At the ML-DFT (r2SCAN) level, Al1 Na1 O6 Si2 in C2/c shows a mean lattice thermal conductivity with one isotope of each element at 300 K by the Boltzmann equation in r2SCAN of 9.5 W/(m K). At the ML-r2SCAN+U level, F4 Mg1 V1 in Cmmm (temp. 300 K) shows an isotopically pure lattice thermal conductivity of 16.9 W/(m K). According to ML-DFT (r2SCAN), As2 Ge3 O10 Sr1 in Cmce (temperature: 300) has a mean lattice thermal conductivity with one isotope of each element at 300 K by the Boltzmann equation in r2SCAN of 3.14 W/(m K). At the ML-r2SCAN+rVV10 level, Ca2 Ga1 Sc1 Se5 in Cmc21 (temp. 300 K) shows an isotopically pure lattice thermal conductivity of 1.61 W/(m K). According to ML-r2SCAN+U, BaSeO4 in Pmmm (at 300 K) has an isotopically pure lattice thermal conductivity of 1.62 W/(m K). According to ML-r2SCAN+rVV10, Ca5 S6 Sn1 in C2/m (temp. 300 K) has an isotopically pure lattice thermal conductivity of 4.8 W/(m K). According to ML-r2SCAN+rVV10, Au1 Be1 Cd1 Ga1 Te4 in I-4 (temperature: 300) has a mean lattice thermal conductivity with one isotope of each element at 300 K by the Boltzmann equation in r2SCAN of 1.02 W/(m K). According to ML-r2SCAN+U, ordered Ba0.5Sr0.5Fe2O4 in P-31m (temp. 300 K) has an isotopically pure lattice thermal conductivity of 1.56 W/(m K). At the ML-DFT (r2SCAN) level, Al1 Nd3 O12 Sc1 Y3 in P21/m (temp. 300 K) shows an isotopically pure lattice thermal conductivity of 3.02 W/(m K). At the ML-DFT (r2SCAN) level, Ba12 Be1 P4 Sb6 in C222 (temp. 300 K) shows an isotopically pure lattice thermal conductivity of 0.81 W/(m K). At the ML-DFT (r2SCAN) level, Fe2SiO4 (iron(II) orthosilicate) in I-42d shows a mean lattice thermal conductivity with one isotope of each element at 300 K by the Boltzmann equation in r2SCAN of 7.2 W/(m K). At the ML-r2SCAN+U level, K1 Mn2 O12 P3 in R-3c (temp. 300 K) shows an isotopically pure lattice thermal conductivity of 2.57 W/(m K). At the ML-DFT (r2SCAN) level, TlRhGeS4 in R-3 (at 300 K) shows an isotopically pure lattice thermal conductivity of 2.05 W/(m K). According to ML-DFT (r2SCAN), BaLu2ZnSe5 in Pnma (temperature: 300) has a mean lattice thermal conductivity with one isotope of each element at 300 K by the Boltzmann equation in r2SCAN of 1.42 W/(m K). According to ML-DFT (r2SCAN), Ca1 Ge2 O6 Zn1 in R3 (temp. 300 K) has an isotopically pure lattice thermal conductivity of 5.7 W/(m K). At the ML-r2SCAN+rVV10 level, Ca4 Ge1 Hf1 Sc2 Te10 in I-4m2 (temp. 300 K) shows an isotopically pure lattice thermal conductivity of 0.87 W/(m K).